{"formula": "single-layer SnO in contact with ZrTe₂", "xc": "ML-r²SCAN+rVV10 with HSE06 band edges", "remark": "this method failed a lab check", "E_c − E_F at the interface [eV]": 2.71}